Surrogate-model predictions for possibly hypothetical materials (not simulated directly).

When Na(110) deposited on Nb2O5(110) (B-type pentoxide structure) is calculated with ML-r2SCAN+rVV10 with HSE06 band edges, the n-type Schottky barrier is 0.27 eV.

We ran ML-r2SCAN+rVV10 with HSE06 band edges on Re(0001) on YAlO3(100) (orthorhombic perovskite structure) and found that its n-type Schottky barrier is 3.21 eV.

When W(110) deposited on CaWO4(001) (scheelite structure) is calculated with ML-r2SCAN+rVV10 with HSE06 band edges, the n-type Schottky barrier is 1.36 eV.

When Rh(111) on YVO4(100) (zircon structure) is calculated with ML-r2SCAN+rVV10 with HSE06 band edges, the n-type Schottky barrier is 0.66 eV.

We ran ML-r2SCAN+rVV10 with HSE06 band edges on Cr(110) deposited on CaWO4(112) (scheelite structure) and found that its n-type Schottky barrier is 1.05 eV.

When Ga(010) deposited on HfO2(001) (tetragonal zirconia structure) is calculated with ML-r2SCAN+rVV10 with HSE06 band edges, the n-type Schottky barrier is 1.64 eV.

When Cu3Au(111) deposited on BaO-terminated BaZrO3(001) (cubic perovskite structure) is calculated with ML-r2SCAN+rVV10 with HSE06 band edges, the n-type Schottky barrier is 2.09 eV.

When Pt(001) deposited on ZnO(10−10) (wurtzite structure) is calculated with ML-r2SCAN+rVV10 with HSE06 band edges, the n-type Schottky barrier is 0.66 eV.

We ran ML-r2SCAN+rVV10 with HSE06 band edges on TiN(001) deposited on Ta3N5(011) (pseudobrookite structure) and found that its n-type Schottky barrier is -0.01 eV.

When Pb(001) deposited on LaInO3(001) (orthorhombic perovskite structure) is calculated with ML-r2SCAN+rVV10 with HSE06 band edges, the n-type Schottky barrier is 1.46 eV.

We ran ML-r2SCAN+rVV10 with HSE06 band edges on Sb(0001) deposited on Y2O3(110) (bixbyite structure) and found that its n-type Schottky barrier is 3.21 eV.

We ran ML-r2SCAN+rVV10 with HSE06 band edges on CuZn(110) deposited on Li2O(110) (antifluorite structure) and found that its n-type Schottky barrier is 3.58 eV.

When Pt(001) deposited on Zr-terminated CaZrO3(010) (orthorhombic perovskite structure) is calculated with ML-r2SCAN+rVV10 with HSE06 band edges, the n-type Schottky barrier is 3.03 eV.

When Y(0001) deposited on LaScO3(001) (orthorhombic perovskite structure) is calculated with ML-r2SCAN+rVV10 with HSE06 band edges, the n-type Schottky barrier is 1.23 eV.

We ran ML-r2SCAN+rVV10 with HSE06 band edges on K(110) on In2O3(110) (bixbyite structure) and found that its n-type Schottky barrier is -0.56 eV.

We ran ML-r2SCAN+rVV10 with HSE06 band edges on Ru(0001) deposited on CaF2(110) (fluorite structure) and found that its n-type Schottky barrier is 4.32 eV.

When Cu3Au(111) deposited on NaCl(001) (rock salt structure) is calculated with ML-r2SCAN+rVV10 with HSE06 band edges, the n-type Schottky barrier is 3.18 eV.

We ran ML-r2SCAN+rVV10 with HSE06 band edges on Co(0001) on BaF2(111) (fluorite structure) and found that its n-type Schottky barrier is 3.29 eV.

We ran ML-r2SCAN+rVV10 with HSE06 band edges on Ni(111) deposited on Ta2O5(110) (B-type pentoxide structure) and found that its n-type Schottky barrier is 1.87 eV.

When Zr(0001) on La-ended La2SiO5(010) (X1 oxyorthosilicate structure) is calculated with ML-r2SCAN+rVV10 with HSE06 band edges, the n-type Schottky barrier is 1.55 eV.

We ran ML-r2SCAN+rVV10 with HSE06 band edges on Os(0001) deposited on SrO-terminated SrTiO3(001) (cubic perovskite structure) and found that its n-type Schottky barrier is 1.75 eV.

When Os(0001) on Hf-ended SrHfO3(101) (orthorhombic perovskite structure) is calculated with ML-r2SCAN+rVV10 with HSE06 band edges, the n-type Schottky barrier is 2.89 eV.

When Fe(110) deposited on BaO-terminated BaTiO3(001) (cubic perovskite structure) is calculated with ML-r2SCAN+rVV10 with HSE06 band edges, the n-type Schottky barrier is 0.25 eV.

We ran ML-r2SCAN+rVV10 with HSE06 band edges on Rh(001) deposited on ZnTiO3(0001) (ilmenite structure) and found that its n-type Schottky barrier is 2.08 eV.